Estimates from a network trained on simulations for possibly hypothetical materials (not simulated directly):

gallium-germanium-selenium-sulfur glass (20 at.% Ga, 32 at.% Ge, 37 at.% Se and 11 at.% S) / ML-r2SCAN+D3 (remark: a learned potential made the glass) / formation energy -0.29 eV/atom
Ge23.3Ta8.6O68.1 glass / ML-r²SCAN (remark: a learned potential made the glass) / formation energy -2.36 eV/atom
germanium-antimony-selenium glass (7 at.% Ge, 11 at.% Sb and 82 at.% Se) / ML-r2SCAN+D3 (remark: a learned potential made the glass) / formation energy -0.02 eV/atom
amorphous Si70Al24Ta6 oxide / ML-r²SCAN (remark: a learned potential made the glass) / formation energy -2.94 eV/atom
amorphous Te16Ga17As67 / ML-r2SCAN+D3 (remark: a learned potential made the glass) / formation energy -0.09 eV/atom
Si34.3La3.4O39.2N23 glass / ML-r²SCAN (remark: a learned potential made the glass) / formation energy -2.21 eV/atom
Al26.8Si8.8La2.7O61.8 glass / ML-r²SCAN (remark: a learned potential made the glass) / formation energy -3.13 eV/atom
amorphous Ge92Al8 oxide / ML-r²SCAN (remark: a learned potential made the glass) / formation energy -2.17 eV/atom
Si26.7La10.9O47.4N15 glass / ML-r²SCAN (remark: a learned potential made the glass) / formation energy -2.67 eV/atom
Al16.3Ge8.7Ta8Ti1.7O65.3 glass / ML-r²SCAN (remark: a learned potential made the glass) / formation energy -2.80 eV/atom
Si15.2Sc8.5Ti7.8Al3.9O64.6 glass / ML-r²SCAN (remark: a learned potential made the glass) / formation energy -3.13 eV/atom
gallium-silicon-selenium glass (14 at.% Ga, 21 at.% Si and 65 at.% Se) / ML-r2SCAN+D3 (remark: a learned potential made the glass) / formation energy -0.44 eV/atom